Neural-network predictions (not calculations)

Compound  Space group  Method  Estimated energy gap [eV]
Cu1 O5 Si2  No. 10  ML-DFT (r2SCAN)  1.79